Surrogate-model predictions

Task: estimate the surrogate r2SCAN+rVV10 result for rhombohedral Sb (0001) on a cubic Nb3Pt (111) substrate.
Answer: work of interfacial separation 2.65 J/m^2

Task: estimate the surrogate r2SCAN+rVV10 result for anti-Ruddlesden–Popper Ca4Bi2O (001) on a monoclinic HgCdO2 (100) substrate.
Answer: work of interfacial separation 1.15 J/m^2

Q: What does surrogate r2SCAN+rVV10 give for L12 VIr3 (110) on an A15 Nb3Au (100) substrate?
A: The work of interfacial separation is 5.86 J/m^2.

Task: estimate the surrogate r2SCAN+rVV10 result for hexagonal Co (10-10) on a rhombohedral HgIn (10-14) substrate.
Answer: work of interfacial separation 2.3 J/m^2

Task: estimate the surrogate r2SCAN+rVV10 result for Pnnm CuSe2(010) on P41212 SiO2(001) (remark: this method failed a lab check: work of separation).
Answer: work of interfacial separation 0.67 J/m^2

Task: estimate the surrogate r2SCAN+rVV10 result for Fm-3m Pd(100) on P63cm GdInO3(10-10) (remark: this method failed a lab check: work of separation).
Answer: work of interfacial separation 2 J/m^2

Q: What does surrogate r2SCAN+rVV10 give for Fm-3m InTe(100) on P63/mmc SrAgP(10-14) (remark: this method failed a lab check: work of separation)?
A: The work of interfacial separation is 0.95 J/m^2.

Q: What does surrogate r2SCAN+rVV10 give for cubic BaNbO3 (111) on a rhombohedral Ba2BiSbO6 (10-11) substrate (remark: this method failed a lab check: work of separation)?
A: The work of interfacial separation is 2.17 J/m^2.

Task: estimate the surrogate r2SCAN+rVV10 result for MoSi2-type TaNi2 (112) on a cubic ZrRu (100) substrate.
Answer: work of interfacial separation 5.55 J/m^2

Task: estimate the surrogate r2SCAN+rVV10 result for hexagonal Co (10-10) on an orthorhombic HfSi2 (021) substrate.
Answer: work of interfacial separation 3.79 J/m^2

Task: estimate the surrogate r2SCAN+rVV10 result for Re (0001)/Ta2B (101) (remark: this method has passed no lab check, and failed one on pairs that react).
Answer: work of separation (WoS) 5.08 J/m^2

Q: What does surrogate r2SCAN+rVV10 give for R-3m RbSmSe2(10-14) on F-43m ZnS(110)?
A: The work of interfacial separation is 0.37 J/m^2.

Task: estimate the surrogate r2SCAN+rVV10 result for P-62m Pd2Si(11-21) on I4/mmm Hf3Te2(001).
Answer: work of interfacial separation 0.75 J/m^2

Task: estimate the surrogate r2SCAN+rVV10 result for I4/mmm NbGa3(001) on Pnma Cr3C2(100).
Answer: work of interfacial separation 3.98 J/m^2

Task: estimate the surrogate r2SCAN+rVV10 result for tetragonal FePt (101) on an orthorhombic AlTaO4 (010) substrate (remark: this method failed a lab check: work of separation).
Answer: work of interfacial separation 1.2 J/m^2

Task: estimate the surrogate r2SCAN+rVV10 result for tetragonal XeF2 (101) on a tetragonal HgI2 (001) substrate.
Answer: work of interfacial separation 0.13 J/m^2